Neural-network predictions (not first-principles results):

When amorphous Ge$_{26}$As$_{13}$Se$_{61}$ is calculated with ML-r2SCAN+rVV10 (remark: a learned potential made the glass), the density is 4.25 g cm⁻³.
When amorphous 47.9Al$_{2}$O$_{3}$·20.2La$_{2}$O$_{3}$·26.9HfO$_{2}$·5SiO$_{2}$ is calculated with ML-r²SCAN (remark: a learned potential made the glass), the static k value is 14.1.
We ran ML-r2SCAN+rVV10 on cubic MgSc$_{2}$S$_{4}$(100) on top of cubic Si(100) (remark: this method failed a lab check) and found that its work of separation (WoS) is 1.45 J m-2.
When an Ag(111)/PtSi(111) (MnP type) stack is calculated with ML-r2SCAN+rVV10 (remark: this method failed a lab check), the interfacial cleavage energy is 2.16 J m-2.
When Zn4PtO6 in R-3c is calculated with ML-r²SCAN, the electronic dielectric constant is 5.33.
When Al3Sc(111) on NaTaO3(001) (orthorhombic perovskite structure) is calculated with ML-r2SCAN+rVV10 with HSE06 band edges, the electron barrier height is -0.04 eV.
We ran ML-r2SCAN+rVV10 on Br$_{2}$FGeRb in P2$_{1}$/m, #11 and found that its conduction-band effective mass is 0.65 m₀.
We ran ML-r²SCAN on B$_{6}$BeBiZr$_{4}$ in P$\bar{6}$m2, #187 and found that its estimated bandgap is 0.00 eV.
When the junction between SrHf0.75Ti0.25O3 and BiAl0.25Sc0.75O3, (001) orientation, at the in-plane lattice constant of SrTiO3 is calculated with an ML model of a dielectric-dependent hybrid + spin-orbit coupling (remark: this method failed a lab check), the valence-band edge of SrHf$_{0.75}$Ti$_{0.25}$O$_{3}$ above that of BiAl$_{0.25}$Sc$_{0.75}$O$_{3}$ is -1.25 eV.
We ran an ML model of a dielectric-dependent hybrid + spin-orbit coupling on the NaSbO$_{3}$–SrHf$_{0.25}$Sn$_{0.75}$O$_{3}$ heterointerface on a (001) BiScO$_{3}$ substrate (remark: this method failed a lab check) and found that its valence-band edge of NaSbO$_{3}$ above that of SrHf$_{0.25}$Sn$_{0.75}$O$_{3}$ is 0.07 eV.
We ran ML-r2SCAN+rVV10 on amorphous 52.2Al$_{2}$O$_{3}$·26.1SiO$_{2}$·11.3Ta$_{2}$O$_{5}$·10.4La$_{2}$O$_{3}$ (remark: a learned potential made the glass) and found that its density is 4.35 g cm⁻³.
We ran ML-r²SCAN on amorphous 64.2In$_{2}$O$_{3}$·19.3Al$_{2}$O$_{3}$·16.5ZnO (remark: a learned potential made the glass) and found that its static k value is 14.5.